Neural-network predictions for materials that may not exist.

Crystal & Symmetry & Functional & Mean interband ε2 from 800 to 2500 nm \\
\hline
GaPd2Rh & I4/mmm & ML-r²SCAN & 46.2 \\
BaCa₂Sb₆Ru₃ & Pmmm, no. 47 & ML-r²SCAN & 19.9 \\